Learned estimates of DFT results for known or invented materials:

With ML-r2SCAN+rVV10, we obtain for the silver(001)/Si-ended lanthanum oxyorthosilicate (010) interface (remark: this method failed a lab check) a separation work of 0.67 J/m^2.
With ML-r2SCAN+rVV10, we obtain for RuAl(110) on GaN(10−10) (wurtzite structure) (remark: this method failed a lab check) a separation work of 2.40 J/m^2.
With ML-r2SCAN+rVV10, we obtain for the potassium(110)/Pb-ended lead titanate (100) interface (remark: this method failed a lab check) a separation work of 0.48 J/m^2.
With ML-r2SCAN+rVV10, we obtain for the CuPd(110)/corundum-structured alumina(11−20) interface (remark: this method failed a lab check) a separation work of 1.31 J/m^2.
With ML-r2SCAN+rVV10, we obtain for the iridium(001)/Ti-ended Ti2SC(0001) interface (remark: this method failed a lab check) a separation work of 6.31 J/m^2.
Calculations on CuPd(110) on B-ended Ta2B(001) (CuAl2 structure) with ML-r2SCAN+rVV10 (remark: this method failed a lab check) yield a separation work of 4.17 J/m^2.
With ML-r2SCAN+rVV10, we obtain for Pd(001) on ScN(001) (rock salt structure) (remark: this method failed a lab check) a separation work of 2.19 J/m^2.
With ML-r2SCAN+rVV10, we obtain for the titanium aluminide (101)/zinc fluoride (100) interface (remark: this method failed a lab check) a separation work of 1.81 J/m^2.